La0.5Y0.5ScO3/KTaO3 heterojunction, pseudomorphic on GdScO3(001) by an ML model of a dielectric-dependent hybrid + SOC (remark: this method failed a lab check) => conduction band offset of KTaO3 with respect to La0.5Y0.5ScO3 -2.66 eV
β-Ga2O3/β-Al0.25Ga1.75O3 heterojunction, pseudomorphic on β-AlIn0.5Ga0.5O3(−201) by an ML model of a dielectric-dependent hybrid + SOC (remark: this method failed a lab check) => conduction band offset of β-Al0.25Ga1.75O3 with respect to β-Ga2O3 0.17 eV
β-Ga2O3/β-Al1.5In0.5O3 heterojunction, pseudomorphic on β-Al0.75In0.25GaO3(001) by an ML model of a dielectric-dependent hybrid + SOC (remark: this method failed a lab check) => conduction band offset of β-Al1.5In0.5O3 with respect to β-Ga2O3 0.81 eV
LaSc0.5Lu0.5O3/NaSbO3 on AgNbO3(001) by an ML model of a dielectric-dependent hybrid + SOC (remark: this method failed a lab check) => conduction band offset of NaSbO3 with respect to LaSc0.5Lu0.5O3 -4.04 eV
Ba0.5Sr0.5HfO3/SrSn0.5Ti0.5O3 heterojunction, pseudomorphic on SrTiO3(001) by an ML model of a dielectric-dependent hybrid + SOC (remark: this method failed a lab check) => conduction band offset of SrSn0.5Ti0.5O3 with respect to Ba0.5Sr0.5HfO3 -0.57 eV
β-AlGaO3/β-In0.25Ga1.75O3 heterojunction, pseudomorphic on β-Al1.5In0.25Ga0.25O3(010) by an ML model of a dielectric-dependent hybrid + SOC (remark: this method failed a lab check) => conduction band offset of β-In0.25Ga1.75O3 with respect to β-AlGaO3 -1.41 eV
β-Al1.5In0.5O3/β-AlIn0.5Ga0.5O3 heterojunction, pseudomorphic on β-Ga2O3(−201) by an ML model of a dielectric-dependent hybrid + SOC (remark: this method failed a lab check) => conduction band offset of β-AlIn0.5Ga0.5O3 with respect to β-Al1.5In0.5O3 -0.71 eV
SrSnO3/Ba0.5Sr0.5Zr0.75Sn0.25O3 heterojunction, pseudomorphic on BaTiO3(001) by an ML model of a dielectric-dependent hybrid + SOC (remark: this method failed a lab check) => conduction band offset of Ba0.5Sr0.5Zr0.75Sn0.25O3 with respect to SrSnO3 1.82 eV
Y0.5Bi0.5InO3/CaSnO3 on PbTiO3(001) by an ML model of a dielectric-dependent hybrid + SOC (remark: this method failed a lab check) => conduction band offset of CaSnO3 with respect to Y0.5Bi0.5InO3 -0.91 eV
La0.5Bi0.5ScO3/SrZr0.75Hf0.25O3 heterojunction, pseudomorphic on SrHf0.5Ti0.5O3(001) by an ML model of a dielectric-dependent hybrid + SOC (remark: this method failed a lab check) => conduction band offset of SrZr0.75Hf0.25O3 with respect to La0.5Bi0.5ScO3 0.99 eV
β-Al1.25Ga0.75O3/β-Al1.25In0.5Ga0.25O3 heterojunction, pseudomorphic on β-Ga2O3(001) by an ML model of a dielectric-dependent hybrid + SOC (remark: this method failed a lab check) => conduction band offset of β-Al1.25In0.5Ga0.25O3 with respect to β-Al1.25Ga0.75O3 -0.63 eV
β-AlGaO3/β-Ga2O3 heterojunction, pseudomorphic on β-AlIn0.25Ga0.75O3(010) by an ML model of a dielectric-dependent hybrid + SOC (remark: this method failed a lab check) => conduction band offset of β-Ga2O3 with respect to β-AlGaO3 -1.11 eV
β-Al1.5In0.25Ga0.25O3/β-Al0.25In0.25Ga1.5O3 heterojunction, pseudomorphic on β-AlGaO3(−201) by an ML model of a dielectric-dependent hybrid + SOC (remark: this method failed a lab check) => conduction band offset of β-Al0.25In0.25Ga1.5O3 with respect to β-Al1.5In0.25Ga0.25O3 -0.91 eV
CaZr0.25Hf0.75O3/CaTi0.75Ge0.25O3 heterojunction, pseudomorphic on KTaO3(001) by an ML model of a dielectric-dependent hybrid + SOC (remark: this method failed a lab check) => conduction band offset of CaTi0.75Ge0.25O3 with respect to CaZr0.25Hf0.75O3 -2.16 eV
KNbO3/BaHf0.25Ti0.75O3 heterojunction, pseudomorphic on LaInO3(001) by an ML model of a dielectric-dependent hybrid + SOC (remark: this method failed a lab check) => conduction band offset of BaHf0.25Ti0.75O3 with respect to KNbO3 0.47 eV
β-Ga2O3/β-Al0.5In0.5GaO3 on β-In0.25Ga1.75O3(010) by an ML model of a dielectric-dependent hybrid + SOC (remark: this method failed a lab check) => conduction band offset of β-Al0.5In0.5GaO3 with respect to β-Ga2O3 -0.02 eV